| formula | space group | method | estimated energy band gap [eV] |
|---|---|---|---|
| rhombohedral yttrium scandium selenide Y5Sc3Se8 | R-3m | ML-HSE06 | 0.00 |